Machine-learning estimates, not calculations

At the surrogate r2SCAN+rVV10 level, Nb<sub>2</sub>C (100) on a hexagonal Co (10-11) substrate shows a W<sub>sep</sub> of 3.3 J m-2.

According to surrogate r2SCAN+rVV10, Fd-3m SrPd2(111) on I4/m Ti4O5(001) has a W<sub>sep</sub> of 1.5 J m-2.

At the surrogate r2SCAN+rVV10 level, NiSi (011) on a Li (100) substrate shows a W<sub>sep</sub> of 2.5 J m-2.

At the surrogate r2SCAN+rVV10 level, Ca (001) on a Hf-terminated SrHfO<sub>3</sub> (101) (orthorhombic perovskite type) substrate (remark: this method failed a lab check: a work of adhesion's change between two substrates) shows a W<sub>sep</sub> of 1.2 J m-2.

At the surrogate r2SCAN+rVV10 level, cubic SrZrO<sub>3</sub> (100) on a Ba<sub>5</sub>Nb<sub>4</sub>O<sub>15</sub> (0001) substrate shows a W<sub>sep</sub> of 0.9 J m-2.

According to surrogate r2SCAN+rVV10, Cu (111) on a Ca<sub>3</sub>VN<sub>3</sub> (010) substrate (remark: this method failed a lab check: work of separation) has a W<sub>sep</sub> of 1.3 J m-2.

According to surrogate r2SCAN+rVV10, Sr(111) on Pd2Si(11−21) (Fe2P structure) (remark: this method has passed no lab check, and failed one on pairs that react) has a W<sub>sep</sub> of 2.1 J m-2.

At the surrogate r2SCAN+rVV10 level, MgS (100) on a SrO<sub>2</sub> (001) substrate shows a W<sub>sep</sub> of 1 J m-2.

At the surrogate r2SCAN+rVV10 level, P-3m1 CaZn2P2(10-11) on Pnma YCuS2(101) shows a W<sub>sep</sub> of 0.9 J m-2.

At the surrogate r2SCAN+rVV10 level, Co<sub>2</sub>Si (001) on a PtS (101) substrate (remark: this method failed a lab check: work of separation) shows a W<sub>sep</sub> of 2.2 J m-2.

According to surrogate r2SCAN+rVV10, Mo<sub>3</sub>B<sub>2</sub> (110) on a RuB<sub>2</sub> (100) substrate has a W<sub>sep</sub> of 5.1 J m-2.

According to surrogate r2SCAN+rVV10, P-3m1 SnSe2(0001) on Pnma Ca2GeO4(100) has a W<sub>sep</sub> of 0.4 J m-2.

According to surrogate r2SCAN+rVV10, HfSi<sub>2</sub> (001) on an In (001) substrate has a W<sub>sep</sub> of 1.5 J m-2.

At the surrogate r2SCAN+rVV10 level, WN (0001) on a rhombohedral GeTe (11-20) substrate (remark: this method failed a lab check: work of separation) shows a W<sub>sep</sub> of 2.4 J m-2.

At the surrogate r2SCAN+rVV10 level, P212121 GeF2(100) on Fm-3m CaSe(100) shows a W<sub>sep</sub> of 0.5 J m-2.

According to surrogate r2SCAN+rVV10, P4/mmm FePt(101) on Fd-3m Si(110) (remark: this method failed a lab check: work of separation) has a W<sub>sep</sub> of 3.3 J m-2.

At the surrogate r2SCAN+rVV10 level, Co<sub>2</sub>FeSi (110) on a CuInO<sub>2</sub> (11-20) substrate (remark: this method failed a lab check: work of separation) shows a W<sub>sep</sub> of 2.1 J m-2.

At the surrogate r2SCAN+rVV10 level, Au (111) on a ScGe (001) substrate shows a W<sub>sep</sub> of 2.3 J m-2.

At the surrogate r2SCAN+rVV10 level, Rh (100) on a CoSi (100) substrate shows a W<sub>sep</sub> of 4.5 J m-2.

At the surrogate r2SCAN+rVV10 level, P42/mnm CrO2(101) on P63/mmc Tm(10-10) shows a W<sub>sep</sub> of 5.1 J m-2.

At the surrogate r2SCAN+rVV10 level, NbTe<sub>2</sub> (20-1) on a Ni (110) substrate shows a W<sub>sep</sub> of 1.8 J m-2.

At the surrogate r2SCAN+rVV10 level, SrWO<sub>4</sub> (001) on a BeAl<sub>2</sub>O<sub>4</sub> (101) substrate shows a W<sub>sep</sub> of 1.5 J m-2.

According to surrogate r2SCAN+rVV10, Pbcn W2C(010) on P6/mmm MgB2(0001) has a W<sub>sep</sub> of 5.3 J m-2.

According to surrogate r2SCAN+rVV10, P63/mmc Ru(10-11) on Pna21 MgSiN2(010) (remark: this method failed a lab check: work of separation) has a W<sub>sep</sub> of 2.5 J m-2.